Wherever a method is named below, the value is a machine-learned estimate of what it would give, not a calculation or measurement. Some random noise has been added.

Note on the NiAl(110)-on-VC(001) (rock salt structure) interface carrying O impurities at 9.1e14 cm⁻² (remark: this method has passed no lab check, and failed one on pairs that react): relaxed separation work with ML-estimated r2SCAN+rVV10 is about 0.4 J/m².
ML-estimated HSE06 predicts the defect-pair binding energy for Li on the Ge sublattice in the first coordination shell of W on a host lattice site in germanium (remark: all defects neutral) to be 2.08 eV.
The association energy (energy released on pairing, with all species neutral) for Sb on the Si sublattice directly beside vanadium at a site normally held by Si in SiGe, ordered as zinc blende (the real alloy is random), according to ML-estimated HSE06, is 0.8 eV.
The ML-estimated r2SCAN functional places the interfacial dopant segregation energy for a single Ta interstitial where Mn5Ge3 meets SiGe(110) (remark: an idealized interface) at -2.79 eV.
The ML-estimated HSE06 functional places the defect-pair binding energy (all species neutral, positive for attraction) for a defect pair in monolayer MoSe2 with an extra Ni atom on the monolayer next to a single Pd adatom at about 1.2 eV.
The value we adopt for the ML-estimated HSE06 neutral-state binding energy of W at a site normally held by Si with vanadium at an interstitial site as its nearest neighbour in SiGe (F-43m) is 2.44 eV.
With the ML-estimated r2SCAN functional, the relaxed adhesion energy (work per area to split the interface, minimized over which surface keeps the impurity) for the Al(111)/molybdenum disilicide-type MoSi2(001) interface with 6.1 atoms/nm² of Mg (remark: not checked against measurements) works out to 1.1 J/m2.
Evaluating the pair dissociation energy (energy needed to split the neutral pair into isolated neutral defects) for an extra O atom between lattice sites next to an extra Fe atom between lattice sites in Si3N4 with ML-estimated HSE06 gives 3.8 eV.
